compound  symmetry  method  K0 [GPa]
Ca₃Ho₁₂Ga₄₀Ni₅  C2/m  ML-DFT (r2SCAN)  85
WSi12As6  P-1  ML-DFT (r2SCAN)  53
Mn₃In  Cmcm  ML-DFT (r2SCAN)  71
MgSiTeO₆  P312  ML-DFT (r2SCAN)  153
CrZnO4  Pba2  ML-r²SCAN+U  60
CuNiH₆  Cmmm  ML-DFT (PBEsol)  69
Pd₇PtGa₁₆S₃₂  C2/m  ML-r²SCAN+U+rVV10  43
Ni₂(SeO₃)F₂  Pnma  ML-r²SCAN+U  97
K4TeS  P4/mmm  ML-r²SCAN+rVV10  17
Ba₉Mn₉Ge₄O₂₆  Pnnm  ML-r²SCAN+U  98
LaMg₅Cr₂  Immm  ML-DFT (r2SCAN)  43
LuBi₃O₆  Ia3̄  ML-DFT (r2SCAN)  81